A fitted model's guesses for possibly hypothetical materials

CaTiO3 in Pnma, Co on the Ti site (Co_Ti) by an ML model of the study of a defect (r2SCAN, against HSE06's band edges) (remark: further charges may be stable) -> defect formation energy at mid-gap under the most favorable growth conditions 0.59 eV
Ca2Hf3O8 in C2/m, interstitial H by an ML model of the study of a defect (r2SCAN, against HSE06's band edges) (remark: further charges may be stable) -> defect formation energy at mid-gap under the most favorable growth conditions 0.63 eV
B3AsP2 in Cmc21, interstitial Na by an ML model of the study of a defect (r2SCAN, against HSE06's band edges) (remark: further charges may be stable) -> defect formation energy at mid-gap under the most favorable growth conditions 4.31 eV
Sr2TaN3 in C2/m, native Ta interstitial (Ta_i), at the chemical potential limit most favorable to the defect by ML-r2SCAN with HSE06 band edges (remark: further charges may be stable) -> ΔHf (EF = E_VBM + Eg/2) 2.72 eV
F3GaN4 in P-43m, H interstitial defect (H_i) by an ML model of the study of a defect (r2SCAN+rVV10, against HSE06's band edges) (remark: further charges may be stable) -> defect formation energy at mid-gap under the most favorable growth conditions 1.51 eV
KMg2InS4 in Cmmm, Mg antisite on the In site (Mg_In) by an ML model of the study of a defect (r2SCAN+rVV10, against HSE06's band edges) (remark: further charges may be stable) -> defect formation energy at mid-gap under the most favorable growth conditions -0.09 eV
TiSnO4 in Cmmm, Al on Ti's site by an ML model of the study of a defect (r2SCAN, against HSE06's band edges, with one trapped carrier's self-interaction removed) (remark: further charges may be stable) -> defect formation energy at mid-gap under the most favorable growth conditions 0.57 eV
Cd3GeS4 in I-42m, H interstitial defect (H_i) by an ML model of the study of a defect (r2SCAN+rVV10, against HSE06's band edges, with one trapped carrier's self-interaction removed) (remark: further charges may be stable) -> defect formation energy at mid-gap under the most favorable growth conditions 1.40 eV